Task: estimate the ML-HSE06 hybrid DFT result for $\mathrm{S_{Mg}}$ in AgMgPS$_{4}$ in No. 33 (remark: further charges may be stable).
Answer: transition level ε(0/-1) measured from the VBM 1.67 eV

Task: estimate the ML-r2SCAN meta-GGA result for Sr$_{2}$AgO$_{2}$Cl in No. 166 (T = 300 K).
Answer: isotopically pure lattice thermal conductivity 4.5 W/mK

Task: estimate the ML-r2SCAN meta-GGA result for the (110) surface of Cu2MnSn in Fm-3m.
Answer: r²SCAN ΔE$_{ads}$(N) 0.05 eV

Task: estimate the ML-r2SCAN+U result for PrCrTeO6 in P21.
Answer: electron band mass 0.96 m0

Task: estimate the ML-r2SCAN+rVV10 result for Nd3SbSe3 in R3c.
Answer: electron band mass 0.46 m0

Q: What does ML-r2SCAN with HSE06's shift give for 62.8Ta$_{2}$O$_{5}$-34.7ZrO$_{2}$-2.5Bi$_{2}$O$_{3}$ glass (mol%) (remark: a learned potential made the glass; this method failed a lab check)?
A: The predicted band gap energy by the Tauc method is 4.65 eV.

Task: estimate the ML-r2SCAN meta-GGA result for iodine in platinum at 600 K.
Answer: intergranular segregation free energy -1.03 eV

Task: estimate the ML model of the study of a defect (r2SCAN, against HSE06's band edges) result for $\mathrm{S_{i}}$ in B$_{2}$HfO$_{5}$ in No. 62 (remark: further charges may be stable).
Answer: ΔE$_{f}$ of the defect at midgap under optimal growth conditions for its formation 4.07 eV

Q: What does ML-r2SCAN, with HSE06's ε∞ give for LuNbO$_{4}$ in No. 123?
A: The static relative permittivity is 53.0.

Task: estimate the ML-r2SCAN+U result for MgTeO$_{2}$ in No. 1.
Answer: effective mass of holes 1.24 m0

Task: estimate the ML-GW (G0W0@r2SCAN) result for Y2Bi3SbAs2O13 in P21.
Answer: predicted bandgap energy 4.35 eV

Task: estimate the ML-r2SCAN+rVV10 with HSE06 band edges result for the orthorhombic ScGe(111)/cubic BAs(110) interface (remark: this method failed a lab check).
Answer: Φ$_{Bn}$ 1.33 eV

Task: estimate the ML-r2SCAN meta-GGA result for Ho$_{6}$ScAlO$_{12}$ in No. 36.
Answer: effective mass of holes 3.3 m0

Task: estimate the ML model of a dielectric-dependent hybrid with spin–orbit coupling result for the SrGe$_{0.75}$Sn$_{0.25}$S$_{3}$/Ag$_{0.5}$Na$_{0.5}$SbO$_{3}$ heterojunction, coherently strained to (001)-oriented LaGaO$_{3}$ (remark: this method failed a lab check).
Answer: valence band offset of SrSn$_{0.25}$Ge$_{0.75}$S$_{3}$ with respect to Na$_{0.5}$Ag$_{0.5}$SbO$_{3}$ -0.68 eV

Task: estimate the ML-r2SCAN meta-GGA result for Sr$_{2}$CdTeO$_{6}$ in No. 225.
Answer: high-frequency dielectric constant ε$_{∞}$ (r2SCAN) 3.79

Q: What does ML-r2SCAN with HSE06 band edges give for $\mathrm{As_{S}}$ in Ag$_{2}$GeS$_{3}$ in No. 36 (growth conditions most conducive to defect formation) (remark: further charges may be stable)?
A: The midgap formation energy is 0.79 eV.

Task: estimate the ML-r2SCAN meta-GGA result for TiTaNb in No. 74.
Answer: predicted bandgap energy 0.00 eV

Task: estimate the ML-r2SCAN meta-GGA result for Hf$_{3}$Ru$_{3}$GeGa$_{2}$ in No. 5.
Answer: enthalpy of formation -0.71 eV/atom

Task: estimate the ML-r2SCAN+rVV10 with HSE06 band edges result for Mo(110) on top of BaF$_{2}$(110).
Answer: Φ$_{Bn}$ 2.81 eV

Task: estimate the ML-r2SCAN+rVV10 result for Fm-3m Rb2S(110) on Ia-3 Y2O3(110) (remark: this method failed a lab check).
Answer: W$_{sep}$ 0.76 J/m²

Task: estimate the ML-r2SCAN meta-GGA result for amorphous Si61Y26Al13 oxide (remark: a learned potential made the glass).
Answer: predicted gap with tail states 4.71 eV

Q: What does ML-r2SCAN+U give for CrVO$_{4}$ in No. 9 (T = 300 K)?
A: The isotopically pure lattice thermal conductivity is 12.3 W/mK.

Q: What does ML-r2SCAN meta-GGA give for the (131) facet of SrPtAl in No. 63?
A: The E$_{surf}$ is 0.84 J/m².

Q: What does ML-r2SCAN meta-GGA give for paired Er-on-C and C-on-Er antisites in Er$_{6}$In$_{4}$Si$_{8}$Mo$_{6}$C$_{3}$ in No. 1 (charge: 0)?
A: The formation energy of a close antisite pair is 4.80 eV.

Task: estimate the ML-r2SCANh result for ZnP$_{2}$ in No. 33.
Answer: optical permittivity ε$_{opt}$ 8.3

Task: estimate the ML-r2SCAN meta-GGA result for the (001) facet of Ho(TeO$_{3}$)Cl in No. 62.
Answer: E$_{surf}$ 0.58 J/m²

Task: estimate the ML-r2SCAN+rVV10 with HSE06 band edges result for $\mathrm{Te_{I}}$ in ZrI$_{2}$ in No. 11 (remark: further charges may be stable).
Answer: transition level ε(+1/0) measured from the VBM 0.07 eV

Q: What does ML-r2SCAN+rVV10 give for the WSi$_{2}$N$_{4}$ monolayer/Mg(0001) interface?
A: The work of separation without relaxation is 0.21 J/m².

Task: estimate the ML-r2SCAN meta-GGA result for CrFe$_{2}$Co$_{4}$Pt$_{6}$ in No. 38.
Answer: plasma frequency 4.40 eV

Q: What does ML-r2SCAN+rVV10 give for amorphous Si16Se46Te38 (remark: a learned potential made the glass)?
A: The density ρ is 4.47 g/cm³.

Q: What does ML-r2SCAN+rVV10 give for FrAcPo$_{2}$ in No. 166?
A: The electron band mass is 0.42 m0.

Task: estimate the ML-r2SCAN+rVV10 result for I4/mmm TiH2(101) on I-4 Ni3P(110) (remark: this method failed a lab check).
Answer: W$_{sep}$ 2.45 J/m²